A fitted model's guesses for known or invented materials (not simulated directly):

Compound & Functional & Remark & Young's modulus [GPa] \\
\hline
amorphous Co64Si36 oxynitride with 16% N & ML-r²SCAN+rVV10 & a learned potential made the glass & 94 \\
glassy Sn–Se (4 at.% Sn and 96 at.% Se) & ML-r²SCAN+rVV10 & a learned potential made the glass & 11.8 \\
glassy Sb–Se–S (6 at.% Sb, 56 at.% Se and 38 at.% S) & ML-r²SCAN+rVV10 & a learned potential made the glass & 11.3 \\
melt-quenched amorphous Nb–Zn–B (59 at.% Nb, 27 at.% Zn and 14 at.% B, 1.640 g/cc) & ML-r²SCAN+rVV10 & a learned potential made the glass & 116 \\
melt-quenched amorphous Co–Zr–Cr–B (32 at.% Co, 28 at.% Zr, 20 at.% Cr and 20 at.% B) & ML-r2SCAN meta-GGA & a learned potential made the glass; the modulus is about 15% above a fully relaxed glass's & 132 \\
glassy Si-Bi-Al-O-N (cation ratio Si:Bi:Al = 66:23:11, N/(N+O) = 0.35) & ML-r²SCAN+rVV10 & a learned potential made the glass & 105 \\
melt-quenched amorphous W–Co–Ta–B (60 at.% W, 24 at.% Co, 7 at.% Ta and 9 at.% B) & ML-r2SCAN meta-GGA & a learned potential made the glass; the modulus is about 15% above a fully relaxed glass's & 218 \\
glassy Ni–Si–B (59 at.% Ni, 31 at.% Si and 10 at.% B) & ML-r2SCAN meta-GGA & a learned potential made the glass; the modulus is about 15% above a fully relaxed glass's & 148 \\
glassy BaZnLaO$_x$ (Ba:Zn:La = 38:33:29) & ML-r²SCAN+rVV10 & a learned potential made the glass & 54 \\
melt-quenched amorphous Ca–W–Nb–Hf (39 at.% Ca, 33 at.% W, 16 at.% Nb and 12 at.% Hf) & ML-r2SCAN meta-GGA & a learned potential made the glass; the modulus is about 15% above a fully relaxed glass's & 41.5 \\
amorphous Sn38In31Hf15Mg16 oxide & ML-r²SCAN+rVV10 & a learned potential made the glass & 124 \\
amorphous P48N38Sr14 & ML-r2SCAN meta-GGA & a learned potential made the glass; the modulus is about 15% above a fully relaxed glass's & 62 \\
melt-quenched amorphous W–C (69 at.% W and 31 at.% C) & ML-r2SCAN meta-GGA & a learned potential made the glass; the modulus is about 15% above a fully relaxed glass's & 259 \\
glassy TaNbLaO$_x$ (Ta:Nb:La = 39:32:29) & ML-r²SCAN+rVV10 & a learned potential made the glass & 79 \\
amorphous Ge67Ti19La14 oxide & ML-r²SCAN+rVV10 & a learned potential made the glass & 67 \\
glassy Si-Y-Al-O-N (cation ratio Si:Y:Al = 51:30:19, N/(N+O) = 0.46) & ML-r²SCAN+rVV10 & a learned potential made the glass & 140 \\